Approximate values from a learned model for possibly hypothetical materials:

C4CrSc3 (001) (Immm, no. 71); ML-r2SCAN+rVV10; surface energy σ: 2.20 J/m²
monolayer SnS2 on Mo(111); ML-r2SCAN+rVV10; unrelaxed work of separation W_sep: 7.90 J/m²
amorphous 67.5HfO2–27.2La2O3–5.3Bi2O3 (mol%); ML-r2SCAN with HSE06's shift (remark: a learned potential made the glass; this method failed a lab check); predicted Eg (Tauc): 4.46 eV
Ba2SnO4 (barium orthostannate) (P42/ncm, no. 138), at 300 K; ML-r2SCAN meta-GGA; isotopically pure lattice thermal conductivity: 3.5 W/m·K
amorphous 29.9Y2O3–40.3SiO2–29.9TiO2 (mol%); ML-r2SCAN meta-GGA (remark: a learned potential made the glass); ΔE_form: -3.38 eV per atom
Ba2GaPSi (P21/m, no. 11), at 300 K; ML-r2SCAN+rVV10; isotopically pure lattice thermal conductivity: 2.43 W/m·K
Cs2Hf3O9Zr (P63/m, no. 176), hafnium-on-zirconium antisite, in the growth that favours it most; ML-r2SCAN with HSE06 band edges (remark: further charges may be stable); formation energy (EF = Eg/2): -0.29 eV
Dy4SSc5 (001) (I4/mmm, no. 139); ML-RPBE; E_ads(N) from RPBE: -3.31 eV
Ba3Bi4In3 (P21/m, no. 11); ML-r2SCAN meta-GGA; formation energy: -0.71 eV per atom
CdSc4Se4Te6Y2 (Imma, no. 74); ML-HSE06 hybrid DFT; ion-clamped dielectric constant: 8.1
KPrSe2 (10-14) (R-3m, no. 166); ML-r2SCAN+rVV10 (remark: 4f levels left out); ionization potential: 4.93 eV
As4BeKMn4 (Immm, no. 71), interstitial hydrogen atom; ML-r2SCAN+rVV10 with HSE06 band edges (remark: further charges may be stable); (+1/0) thermodynamic transition level above the valence band edge: 0.52 eV
CeN4Ti3 (Pm-3m, no. 221); ML-r2SCAN meta-GGA; resistivity ρ at 300 K: 40.0 μΩ cm
amorphous B59Te41; ML-r2SCAN with HSE06's shift (remark: a learned potential made the glass; this method failed a lab check); predicted Eg (Tauc): 1.60 eV
As2CaSr2 (P-3m1, no. 164), interstitial nitrogen atom; an ML model of the study of a defect (r2SCAN+rVV10, against HSE06's band edges, with one trapped carrier's self-interaction removed) (remark: further charges may be stable); mid-gap defect formation energy in the most favourable chemical-potential limit: 1.58 eV
Ac14CrMo3Ni7Si7 (010) (P-1, no. 2); ML-r2SCAN meta-GGA; electron work function: 2.46 eV